Calculated results with some random noise added

## hexagonal GeO2, P on Ge's site next to a vacancy of O
approximate HSE06 results
remark: P_Ge–v_O(0) is lower with its parts further apart
+1/0 level below the conduction band minimum: 0.65 eV

## m-HfO2, Y_Hf-Li_i complex
approximate HSE06 results
energy of the +1/0 transition below the conduction band bottom: 5.97 eV

## Hf0.5Zr0.5O2 in hafnia's polar orthorhombic form, with Hf and Zr in alternate (001) planes, Ga_Hf-V_O pair
approximate HSE06 results
depth of the -1/-2 level below the CBM: 0.84 eV

## alpha-Al2O3, 1NN complex of Mg at a site normally held by Al with C occupying one Al site
approximate HSE06 results
remark: C_Al–Mg_Al(-4) has rearranged away from the named sites; the host may rearrange around C_Al–Mg_Al(-4); C_Al–Mg_Al(-4) may not be converged
E_C − ε(-2/-4): 1.65 eV